Surrogate-model predictions

estimated hybrid DFT (HSE06) gives C on O's site next to Cd on Ti's site in tetragonal SrTiO3 (space group I4/mcm) a pairing energy (energy cost of separating the pair) for (C$_\text{O}$-Cd$_\text{Ti}$)$^{••••}$ formed from C$_\text{O}^{••••••}$ + Cd$_\text{Ti}$′′ of 1.23 eV.
estimated hybrid DFT (HSE06) predicts that a Ca$_\text{Ga}$-Si$_\text{Ga}$ pair in beta-gallium oxide has a pairing energy (energy cost of separating the pair) for Fermi level at the host's own trapped hole's level of 0.12 eV.
ML-hybrid DFT (HSE06) predicts that Ni migration by the interstitial mechanism in MgO (space group Fm-3m) (rock-salt, charge +1) has a migration barrier of 0.24 eV.
ML-hybrid DFT (HSE06) gives N$_\text{i}$ diffusion in alumina (space group C2/m) (θ-phase, q=+1) a migration barrier of 1.78 eV.
ML-predicted DFT (r2SCAN) gives diffusion of the W$_\text{Zn}$-Va$_\text{Zn}$ complex in zinc selenide (space group F$\bar{4}$3m) (zinc-blende, q=+2) a migration barrier of 1.95 eV.
ML-estimated hybrid DFT (HSE06) gives Fe on Ga's site next to Mn on Ga's site in wurtzite GaN (space group P63mc) a pairing energy (energy cost of separating the pair) for E$_{F}$ at the CBM of -0.22 eV.
surrogate hybrid DFT (HSE06) gives a H$_\text{i}$-Li$_\text{i}$ pair in monoclinic hafnium oxide (space group P2$_{1}$/c) a pairing energy (energy cost of separating the pair) for (H$_\text{i}$-Li$_\text{i}$)$^{×}$ formed from H$_\text{i}$′ + Li$_\text{i}^{•}$ of 0.6 eV.
ML-estimated DFT (r2SCAN) gives N$_\text{i}$ diffusion in gallium phosphide (space group F$\bar{4}$3m) (zinc-blende, q=0) a migration barrier of 1.35 eV.
surrogate hybrid DFT (HSE06) gives a Na$_\text{In}$-P$_\text{Zn}$ pair in IGZO (space group P2/m) (ordered arrangement of the alloy atoms) a pairing energy (energy cost of separating the pair) for E$_{F}$ at midgap of 2.05 eV.
ML-estimated hybrid DFT (HSE06) predicts that a Mg$_\text{Si}$-P$_\text{O}$ pair in alpha-quartz silica (remark: shallow levels aren't counted) has a trap level E$_{t}$ − E$_{v}$ (3-/2-) of 6.13 eV.
surrogate hybrid DFT (HSE06) gives a Fe$_\text{i}$-Mn$_\text{i}$ pair in silicon-I (remark: shallow levels aren't counted) a trap level E$_{t}$ − E$_{v}$ (0/+) of 1.02 eV.
ML-predicted hybrid DFT (HSE06) predicts that a P$_\text{In}$-Li$_\text{i}$ pair in zinc-blende indium phosphide has a pairing energy (energy cost of separating the pair) for (P$_\text{In}$-Li$_\text{i}$)$^{•}$ formed from P$_\text{In}^{×}$ + Li$_\text{i}^{•}$ of 0.46 eV.
ML-estimated hybrid DFT (HSE06) gives a Be$_\text{Ca}$-Li$_\text{i}$ pair in calcium fluoride (space group Fm$\bar{3}$m) a pairing energy (energy cost of separating the pair) for (Be$_\text{Ca}$-Li$_\text{i}$)$^{•}$ formed from Be$_\text{Ca}^{×}$ + Li$_\text{i}^{•}$ of 0.71 eV.
ML-hybrid DFT (HSE06) gives Fe$_\text{i}$ diffusion in zinc oxide (space group P6$_{3}$mc) (wurtzite, q=+2) a migration barrier of 0.78 eV.
ML-estimated hybrid DFT (HSE06) predicts that Se on S's site next to interstitial Co in zinc-blende ZnS (space group F-43m) (remark: shallow levels aren't counted) has a trap level E$_{t}$ − E$_{v}$ (-/0) of 3.17 eV.
ML-predicted hybrid DFT (HSE06) gives In$_\text{i}$ diffusion in lithium tantalate (space group R3c) (rhombohedral, q=+3) a migration barrier of 2.36 eV.
ML-predicted DFT (r2SCAN) gives Si$_\text{i}$ diffusion in gallium antimonide (space group F$\bar{4}$3m) (zinc-blende, q=+2) a migration barrier of 0.91 eV.
surrogate hybrid DFT (HSE06) predicts that a C$_\text{La}$-F$_\text{O}$ pair in hexagonal lanthanum oxide has a pairing energy (energy cost of separating the pair) for (C$_\text{La}$-F$_\text{O}$)$^{••••}$ formed from C$_\text{La}^{•••}$ + F$_\text{O}^{•}$ of 0.17 eV.
ML-hybrid DFT (HSE06) predicts that an Al$_\text{Ge}$-S$_\text{O}$ pair in α-quartz germanium dioxide (remark: shallow levels aren't counted) has a trap level E$_{t}$ − E$_{v}$ (-/0) of 2.87 eV.
ML-hybrid DFT (HSE06) gives a Sn$_\text{Si}$-Ni$_\text{i}$ pair in zircon (ZrSiO$_{4}$) a pairing energy (energy cost of separating the pair) for (Sn$_\text{Si}$-Ni$_\text{i}$)$^{×}$ formed from Sn$_\text{Si}^{×}$ + Ni$_\text{i}^{×}$ of 0.57 eV.
estimated hybrid DFT (HSE06) predicts that As on O's site next to interstitial Ni in rutile SnO2 (space group P42/mnm) (remark: shallow levels aren't counted) has a trap depth E$_{c}$ − E$_{t}$ (3+/5+) of 2.1 eV.
ML-DFT (r2SCAN) gives S migration by the interstitial mechanism in ZrO2 (space group P42/nmc) (tetragonal, charge +2) a migration barrier of 1.5 eV.
ML-estimated hybrid DFT (HSE06) gives a Mn$_\text{Sc}$-Cu$_\text{i}$ pair in cubic scandium oxide a pairing energy (energy cost of separating the pair) for (Mn$_\text{Sc}$-Cu$_\text{i}$)′ formed from Mn$_\text{Sc}$′′ + Cu$_\text{i}^{•}$ of 1.48 eV.
surrogate DFT (r2SCAN) gives Zr$_\text{i}$ diffusion in beryllium oxide (space group P6$_{3}$mc) (wurtzite, q=+4) a migration barrier of 2.92 eV.